All values below are estimates from a machine-learned model of what the named method would give, not calculations or measurements. Some random noise has been added.

For substitutional N on the O site paired with substitutional Sb on the O site (NO–SbO) in ceria (CeO2) (Fm-3m, #225), the ML-estimated DFT-HSE06 binding energy (positive if they attract) (between neutral defects) is 1.0 eV.
If you need the binding energy (neutral pair from neutral constituents, positive = bound) for the O vacancy adjacent to a Sc interstitial in alpha-quartz SiO₂ (P3₂21), ML-estimated DFT-HSE06 gives about 2.5 eV.
The ML-estimated DFT-HSE06 prediction for the binding energy (positive if they attract) (between neutral defects) of the vacancy-Mo pair (VHf–MoSi) in HfSiO₄ (hafnium orthosilicate) (I4₁/amd) is about 4.55 eV.
Result for a vacancy of O next to Pd on Ce's site in ceria (CeO2) (Fm-3m), ML-estimated DFT-HSE06 level, binding energy (energy released on pairing) for neutral pair from neutral constituents: 0.22 eV.
According to ML-estimated DFT-HSE06, the Eb (energy released on pairing) for neutral defects for a defect pair of chlorine substituting for oxygen and the platinum interstitial (Cl(O)–Pt(i)) in theta-Al2O3 equals about 0.1 eV.
ML-estimated DFT-HSE06 | the oxygen vacancy paired with scandium incorporated on the copper sublattice in Cu2O (copper oxide) (Pn-3m) | association energy (neutral defects, energy released on pairing) | -0.2 eV
For the E_bind for neutral defects (positive means attraction) for Si on O's site next to interstitial Hf in HfO2 (Pca21), the ML-estimated DFT-HSE06 value is 2.0 eV.
Q: What is the ML-estimated DFT-HSE06 Eb (positive means attraction) for neutral defects for Ni on Zr's site next to S on O's site in monoclinic ZrO2 (P21/c)? A: 1.99 eV.
The ML-estimated DFT-HSE06 number for the association energy (positive if bound) for neutral pair from neutral constituents of a vacancy of O next to interstitial Fe in monoclinic HfO2 (P21/c) is about 1.78 eV.
The short answer is that the ML-estimated DFT-HSE06 binding energy E_b (neutral defects, isolated defects minus complex) for Ga on Sn's site next to Si on O's site in alpha-SnO (P4/nmm) is 1.1 eV.
